## melt-quenched amorphous S0.66Se0.21Si0.13
ML-r²SCAN+rVV10 results
remark: a learned potential made the glass
mean bond length: 2.155 Å

## melt-quenched amorphous Zn0.41In0.29Hf0.2Ge0.1O1.45
ML-r²SCAN+rVV10 results
remark: a learned potential made the glass
mean bond length: 2.052 Å

## a-Hf0.49Zr0.39P0.07B0.05
ML-r2SCAN meta-GGA results
remark: a learned potential made the glass
mean bond length: 3.095 Å

## melt-quenched amorphous Hf0.75Ga0.15Ge0.1O1.93
ML-r²SCAN+rVV10 results
remark: a learned potential made the glass
mean bond length: 2.061 Å

## a-Ni0.77B0.13Al0.1
ML-r2SCAN meta-GGA results
remark: a learned potential made the glass
mean bond length: 2.427 Å

## melt-quenched amorphous Ta0.52Hf0.48O2.26
ML-r²SCAN+rVV10 results
remark: a learned potential made the glass
mean bond length: 2.040 Å

## melt-quenched amorphous Nb0.61Hf0.27Pb0.07In0.05O2.21
ML-r²SCAN+rVV10 results
remark: a learned potential made the glass
mean bond length: 2.057 Å

## melt-quenched amorphous calcium aluminum oxynitride (Ca0.67Al0.33O0.819N0.231)
ML-r²SCAN+rVV10 results
remark: a learned potential made the glass
mean bond length: 2.272 Å

## amorphous Ga48Zn34In18 oxide
ML-r²SCAN+rVV10 results
remark: a learned potential made the glass
mean bond length: 1.973 Å

## amorphous P4Ge96
ML-r²SCAN+rVV10 results
remark: a learned potential made the glass
mean bond length: 2.494 Å

## melt-quenched amorphous B0.75In0.25Ox
ML-r²SCAN+rVV10 results
remark: a learned potential made the glass
mean bond length: 1.700 Å

## amorphous Hf84Zr9Co7 oxynitride with 39% N
ML-r²SCAN+rVV10 results
remark: a learned potential made the glass
mean bond length: 2.131 Å

## amorphous Sb55S12Se33
ML-r²SCAN+rVV10 results
remark: a learned potential made the glass
mean bond length: 2.703 Å

## melt-quenched amorphous Se0.58Ge0.27Te0.15
ML-r²SCAN+rVV10 results
remark: a learned potential made the glass
mean bond length: 2.431 Å

## melt-quenched amorphous La0.61Sn0.39O1.7
ML-r²SCAN+rVV10 results
remark: a learned potential made the glass
mean bond length: 2.332 Å

## melt-quenched amorphous S0.37Sb0.31Ge0.22Se0.1
ML-r²SCAN+rVV10 results
remark: a learned potential made the glass
mean bond length: 2.502 Å

## melt-quenched amorphous Al0.92Ta0.08Ox
ML-r²SCAN+rVV10 results
remark: a learned potential made the glass
mean bond length: 1.827 Å

## melt-quenched amorphous Si0.69Al0.21Ca0.1O1.8
ML-r²SCAN+rVV10 results
remark: a learned potential made the glass
mean bond length: 1.766 Å

## melt-quenched amorphous In0.54Si0.27W0.14Ga0.05O1.85
ML-r²SCAN+rVV10 results
remark: a learned potential made the glass
mean bond length: 1.981 Å

## amorphous In26Ga3Se71
ML-r²SCAN+rVV10 results
remark: a learned potential made the glass
mean bond length: 2.625 Å

## melt-quenched amorphous Ti0.52Te0.27Ga0.21
ML-r²SCAN+rVV10 results
remark: a learned potential made the glass
mean bond length: 2.763 Å

## a-Mo0.37Ta0.28Cu0.18P0.17
ML-r2SCAN meta-GGA results
remark: a learned potential made the glass
mean bond length: 2.797 Å

## amorphous B47In32Ga21 oxide
ML-r²SCAN+rVV10 results
remark: a learned potential made the glass
mean bond length: 1.847 Å

## melt-quenched amorphous Ga0.48Zn0.29In0.12W0.11O1.52
ML-r²SCAN+rVV10 results
remark: a learned potential made the glass
mean bond length: 1.943 Å

## a-Co0.45Fe0.4P0.15
ML-r2SCAN meta-GGA results
remark: a learned potential made the glass
mean bond length: 2.535 Å

## melt-quenched amorphous Si0.52Se0.3Ge0.18
ML-r²SCAN+rVV10 results
remark: a learned potential made the glass
mean bond length: 2.367 Å

## melt-quenched amorphous aluminum silicon zirconium boron oxynitride (Al0.38Si0.33Zr0.18B0.11O1.009N0.497)
ML-r²SCAN+rVV10 results
remark: a learned potential made the glass
mean bond length: 1.835 Å

## melt-quenched amorphous Te0.49Se0.32Ge0.19
ML-r²SCAN+rVV10 results
remark: a learned potential made the glass
mean bond length: 2.569 Å

## melt-quenched amorphous hafnium phosphorus oxynitride (Hf0.76P0.24O0.848N0.848)
ML-r²SCAN+rVV10 results
remark: a learned potential made the glass
mean bond length: 2.054 Å

## amorphous Co51Zr49 oxide
ML-r²SCAN+rVV10 results
remark: a learned potential made the glass
mean bond length: 2.084 Å

## melt-quenched amorphous Ge0.87As0.13
ML-r²SCAN+rVV10 results
remark: a learned potential made the glass
mean bond length: 2.496 Å

## melt-quenched amorphous Hf0.49Al0.43Si0.08O1.78
ML-r²SCAN+rVV10 results
remark: a learned potential made the glass
mean bond length: 1.971 Å